Output of a DFT surrogate.

## VTe2/monolayer antimonene junction
ML-r²SCAN+rVV10 results
unrelaxed work of adhesion: 0.24 J m⁻²

## Tl(10-10)/monolayer MoSSe (S side down) junction
ML-r²SCAN+rVV10 results
unrelaxed work of adhesion: 0.47 J m⁻²